β-Ga2O3(001) covered by CaAg
functional: ML-r2SCAN with HSE06 band edges
remark: this method failed a lab check
n-type barrier height: -0.1 eV

CdS(0001) covered by RuZn3
functional: ML-r2SCAN with HSE06 band edges
remark: this method failed a lab check
n-type barrier height: 0.1 eV

GaN(0001) covered by Sc2Sb
functional: ML-r2SCAN with HSE06 band edges
remark: this method failed a lab check
n-type barrier height: 0.4 eV

ZnS(001) covered by Ir2Si
functional: ML-r2SCAN with HSE06 band edges
remark: this method failed a lab check
n-type barrier height: 1.4 eV